Surrogate-model predictions

crystal & space group & system & functional & remark & transition level below conduction band (+2/0) [eV] \\
\hline
hafnium oxide & #29 & F-P pair (FO–PHf) & estimated DFT-HSE06 & shallow levels aren't counted & 2.01 \\